Machine-learning estimates, not calculations

Q: What does ML-predicted r²SCAN+rVV10 give for a trigonal Zr5Te6(11-20)/orthorhombic antiperovskite Sr3SiO(001) junction (remark: this method failed a lab check: work of separation)?
A: The work of separation is 1.1 J/m².

Task: estimate the ML-predicted r²SCAN+rVV10 result for a cubic LuS(100)/cubic CeO2(110) junction (remark: this method failed a lab check: work of separation).
Answer: work of separation 2.8 J/m²